# Neural-network predictions

[ML-r²SCAN+rVV10] InGa2Cu3Te3Se3 [I212121]: mean electron effective mass = 0.077 m_e
[an ML model of a dielectric-dependent hybrid with spin–orbit coupling] Sr0.5Pb0.5Hf0.75Sn0.25O3/BaHf0.25Sn0.75O3 on SrHfO3(001) (remark: this method failed a lab check): hole barrier from the first layer into the second = 1.18 eV
[ML-PBEsol with spin–orbit coupling] Hf7Ta6N12 [Immm]: phonon-limited resistivity at 300 K = 34.9 μΩ cm
[ML-r²SCAN+rVV10 with HSE06 band edges] ScGe(001)/BeS(100) (remark: this method failed a lab check): electron barrier = 1.58 eV